Estimates for ideal, clean interfaces

Pnma NiGe(101) on P63/mmc Tm(10-10) by estimated r²SCAN+rVV10 => work of interfacial separation 3.87 J/m²